Predictions of a model fitted to DFT for possibly hypothetical materials

P2/c YTaO4(001) on R-3m Bi2Te2S(0001) was studied in ML-r2SCAN+rVV10, where its interface dipole equals 0.21 eV.
Within ML-r2SCAN+rVV10, the In4Sn3O12(100)/trigonal GeO2(10-11) interface is found to have an interface dipole of -1.31 eV.
the BaMoO4(101)/ZnTe(110) interface was studied in ML-r2SCAN+rVV10, where its interface dipole equals -1.67 eV.
Within ML-r2SCAN+rVV10, the Gd2BiO2(101)/BaCO3(100) interface is found to have an interface dipole of -0.05 eV.